Formula & Method & Remark & Formation energy per atom [eV/atom] \\
\hline
amorphous Al51P49 oxide & ML-r2SCAN+rVV10 & a learned potential made the glass & -2.8 \\
amorphous 81.8SiO$_{2}$·8B$_{2}$O$_{3}$·5.7P$_{2}$O$_{5}$·4.5GeO$_{2}$ & ML-r2SCAN+rVV10 & a learned potential made the glass & -2.8 \\
amorphous 31In$_{2}$O$_{3}$·59.2SnO$_{2}$·9.9Sc$_{2}$O$_{3}$ & ML-r2SCAN+rVV10 & a learned potential made the glass & -2.0 \\
Ti$_{66}$Ga$_{34}$ metallic glass & ML-r2SCAN & a learned potential made the glass & -0.2 \\
amorphous Al77Zr23 oxynitride with 50% N & ML-r2SCAN+rVV10 & a learned potential made the glass & -2.3 \\
a-In$_{0.74}$B$_{0.19}$Ba$_{0.07}$O$_{1.084}$N$_{0.254}$ & ML-r2SCAN+rVV10 & a learned potential made the glass & -1.7 \\
amorphous 65PbO·35GeO$_{2}$ & ML-r2SCAN+rVV10 & a learned potential made the glass & -1.5 \\
a-Zn$_{15}$Si$_{39}$Te$_{46}$ & ML-r2SCAN+rVV10 & a learned potential made the glass & 0.0 \\
a-Si$_{0.72}$Al$_{0.13}$Y$_{0.1}$Ta$_{0.05}$O$_{0.801}$N$_{0.739}$ & ML-r2SCAN+rVV10 & a learned potential made the glass & -2.1 \\
Mo$_{73}$Al$_{27}$ metallic glass & ML-r2SCAN & a learned potential made the glass & 0.1 \\
amorphous Co65Al35 oxynitride with 18% N & ML-r2SCAN+rVV10 & a learned potential made the glass & -2.0 \\
amorphous 64.9WO$_{3}$·30.4ZrO$_{2}$·4.7Bi$_{2}$O$_{3}$ & ML-r2SCAN+rVV10 & a learned potential made the glass & -2.5 \\
amorphous 38GeO$_{2}$·38SiO$_{2}$·24HfO$_{2}$ & ML-r2SCAN+rVV10 & a learned potential made the glass & -2.6 \\
a-Zr$_{86}$Si$_{7}$Te$_{7}$ & ML-r2SCAN & a learned potential made the glass & -0.2 \\
Mo$_{53}$Ta$_{47}$ metallic glass & ML-r2SCAN & a learned potential made the glass & 0.2 \\
amorphous Si84Y16 oxynitride with 30% N & ML-r2SCAN+rVV10 & a learned potential made the glass & -2.5 \\